{"formula": "YMgNi4", "sg": "F-43m", "case": "(100) surface", "xc": "ML-r²SCAN", "tensile surface stress τ averaged over in-plane directions [N/m]": 1.66}